## KAgNpBr6 in P-31c
ML-r2SCAN+U+rVV10 results
electron band mass: 35 mₑ

## Pt in Fm-3m, dilute Ga solute
ML-r2SCAN meta-GGA results
E_sol relative to the pure solute element: -1.84 eV

## tetragonal ordered Mg₀.₄Cd₀.₆Se in I4̄m2, point defect In_Cd
ML-DD-RSH-CAM results
remark: further charges may be stable
(+1/0) donor level above the valence band: 2.87 eV

## glassy Hf₀.₈₁Si₀.₁₉OxNy (N/(N+O) = 0.23)
ML-r2SCAN+rVV10 results
remark: a learned potential made the glass
ΔE_form: -3.08 eV atom⁻¹

## amorphous Hf77Si13As10 oxide
ML-r2SCAN meta-GGA results
remark: a learned potential made the glass
ε_s: 15.3

## Ba₀.₅Sr₀.₅Sn₀.₂₅Ti₀.₇₅O₃/PbZrₓSn₁₋ₓO₃ (x = 0.25) interface grown on KTa₀.₂₅Nb₀.₇₅O₃(001)
an ML model of a dielectric-dependent hybrid+SOC results
remark: this method failed a lab check
conduction band lineup (second layer measured from the first layer): 0.31 eV

## triclinic CuGa₂O₃(OH) in P1, H_Cu + Cu_H antisite pair, charge: 0
ML-r2SCAN meta-GGA results
defect formation energy E_form of a closely spaced antisite pair: 0.82 eV

## monoclinic Sc₂MnAl₄Pd in Pm
ML-r2SCAN meta-GGA results
unscreened plasma frequency: 2.52 eV